Surrogate-model predictions

formula  symmetry  case  method  remark  result
BAs  F-43m  Cd migration by the vacancy mechanism, zinc-blende, on B's site, paired with a vacancy of B, charge -4  ML-r²SCAN  -  migration barrier 3.86 eV
monoclinic hafnium oxide  -  (Be_Hf–Mg_Hf) defect complex  ML-predicted HSE06  shallow levels aren't counted  (−/2−) CTL below the CBM 4.1 eV